Estimates, from a fitted model

Table. ML-estimated thermal conductivity [W/m·K].
ErTmS₃ | 1.53
HfCdSb | 14.0
LiTlS (#62) | 1.01
RbRh₃F₁₀ | 2.32
Cs₄HgCl₆ | 0.380
Ir₀.₅₈Cr₀.₀₉Rh₀.₂₇Se₂ | 3.14
Cs0.34Rb0.66Pb2Cl5 | 0.399
Rb₂CsAlF₆ | 0.95
Se₃Tb₂ | 1.36
Y0.5Nd0.5Se | 18.0
Ti₂MnO₅ | 3.70
RbLu(WO₄)₂ | 2.71
Ca₀.₇₇Sr₀.₂₃F₂ | 4.21
Ni₃Bi₄Ir₃ | 7.4
Eu₀.₀₅Sr₀.₉₅Cu₂S₂ | 1.35
Sc₅GaS₈ | 2.22
Er₆MgBi₂ | 3.29
K₇O₂Br₃ | 1.29
Pbam Yb5Al2Sn6 | 12.1
BaHo₃Ga₃Sn₄O₁₅ | 1.69
Ni₂Se₃ | 9.4
Sm₂Cr₆Si₅O₁₉ | 2.97
Sr₃Sn₂S₇ | 1.08
MgS₂O₅ | 3.53
Ba₃V₄Pt₃Pb₂O₂₁ | 1.64
Ru₅P₂.₄₆C₀.₅₄ | 6.9
Ge₀.₂₃Sn₀.₇₇Sb₄Te₇ | 0.71
Rb₀.₇₅K₀.₂₅CeTe₂ | 1.04
BeS₀.₄Te₀.₆ | 22.6
RbLaTi₂O₆ | 2.10
LaSe₁.₆SbS₀.₄O | 1.19
W₇MoO₁₆ | 12.1